# Values estimated by a neural network for materials that may not exist (not simulated directly)

With ML-r²SCAN+rVV10, we obtain for monolayer ZrSe3 on NiTe2 an unrelaxed W_sep of 0.35 J/m^2.

Calculations on Pd(100)/ML MoSi₂N₄ with ML-r²SCAN+rVV10 yield an unrelaxed W_sep of 0.70 J/m^2.

Calculations on Ru(101̄1)/ML InSe with ML-r²SCAN+rVV10 yield an unrelaxed W_sep of 3.56 J/m^2.

Calculations on Mg(0001)/ML SnSe₂ with ML-r²SCAN+rVV10 yield an unrelaxed W_sep of 6.53 J/m^2.

With ML-r²SCAN+rVV10, we obtain for ZrSiTe/ML ZrNCl an unrelaxed W_sep of 0.22 J/m^2.

With ML-r²SCAN+rVV10, we obtain for Sb(011̄2)/ML InSe an unrelaxed W_sep of 0.30 J/m^2.

With ML-r²SCAN+rVV10, we obtain for Ir(111)/ML PbI₂ an unrelaxed W_sep of 0.45 J/m^2.

Calculations on VTe₂/ML HfSe₂ with ML-r²SCAN+rVV10 yield an unrelaxed W_sep of 0.27 J/m^2.